These calculated values have been blurred a little, so none is exact.

Method: approximate r2SCAN+rVV10 with HSE06 band edges; property: conduction offset (film less substrate); structure: the ZrGeTe4(010)/RbSmO2(10-14) heterojunction (remark: 4f levels left out); value: -2.79 eV.
Evaluating the metastable transition level above valence band (-1/-2) for the In–Cu complex (In_{Hf}–Cu_{i}) in monoclinic HfO2 (P2_1/c) (remark: the host may rearrange around In_Hf–Cu_i(-2)) with approximate DFT (r2SCAN) gives 3.48 eV.
Our approximate HSE06 (Ansatz, unrelaxed, k points: 2, spin orbit: False) estimate of the shift of the electron barrier for the Sn-on-Si defect in atomic layer 2 (site 1, next to 4 Si atoms) of the Si/amorphous Mo0.33Si0.67 junction, sample 2 is 0.1 eV.
Density functional theory with approximate DFT (r2SCAN) puts the energy relative to the main interface site (in place of Ge, in the first atomic layer of Ge) for Tl in place of Ge or Si at the interface of Ge on Si(111) (1.95×10¹⁴ per cm²) at 0.07 eV.
Approximate DFT (r2SCAN) | AlN on GaN(0001) with Cl incorporated interstitially at the interface (at a coverage of 2.85 × 10¹⁴ atoms cm⁻²) | segregation energy (from the interior of GaN) | -0.14 eV
The approximate HSE06+SOC value of the shift of the electron barrier for the B-on-Si defect in atomic layer 4 (site 1, next to 4 Si atoms) of the Si/amorphous Ni0.50Si0.50 junction, sample 1 is 0.57 eV.
For In vacancy in InGaZnO4 (P2/m, an ordered alloy) (remark: the host may rearrange around v_In(0)), the metastable transition level below conduction band (0/-1) expected from approximate hybrid DFT (HSE06) is about 1.37 eV.
Our approximate hybrid DFT (HSE06) estimate of the binding energy (positive if they attract) (between neutral defects) for the Mg–S complex (MgGa–SO) in beta-Ga2O3 is 0.68 eV.
For Fe diffusing interstitially in wurtzite AlN (q=0, unpaired electrons: 2) (remark: 2 of the search's elastic bands or relaxations gave no result, which could hide a lower path), we find the approximate DFT (r2SCAN) migration barrier (within the (0 0 1) plane) to be about 1.1 eV.
When Sb on Si's site next to Te on Si's site in diamond cubic Si (Fd-3m) is treated with approximate DFT (r2SCAN), the lowest energy found relative to the nearest pair (charge +3, 3.85 Å apart) is -0.27 eV.
For a system consisting of B in place of Al or In at the interface of In0.5Al0.5As on InP(001) (1.43×10¹⁴ per cm²), the approximate hybrid DFT (HSE06) energy relative to the main interface site (in place of In, in the interior of InP) is 0.09 eV.
System: a Σ3(111) grain boundary in Mo with N for its roomy atom, in a 2-fold cell; functional: approximate DFT (r2SCAN); segregation energy per defect: about -1.7 eV.
Next is the C–Zr complex (CAl–ZrAl) in corundum (Al2O3) (remark: C_Al–Zr_Al(0) has rearranged away from the named sites), where approximate DFT (r2SCAN) puts the metastable transition level above valence band (+1/0) at 3.52 eV.
Modelling ZrW2(110) with a Zr5Si3(10-10) overlayer with approximate r2SCAN+rVV10, one finds that the work of separation is about 5.6 J/m².
The approximate DFT (r2SCAN) result for the segregation energy (from the interior of Si) of aluminum substituted for germanium or silicon at the interface of Si0.5Ge0.5 grown on Si(001) (at a coverage of 1.69 × 10¹⁴ atoms cm⁻²) (remark: the alloy is an ordered stand-in) is about -0.3 eV.
Modelling the trigonal La2O3(0001)/InN(10-10) heterojunction with approximate r2SCAN+rVV10 with HSE06 band edges, one finds that the conduction offset (film less substrate) is 3.72 eV.
The approximate HSE06+SOC hole barrier from the first layer into the second for the Ge/Ge0.3125Si0.6875 heterojunction, pseudomorphic on Si(001) is 0.80 eV.
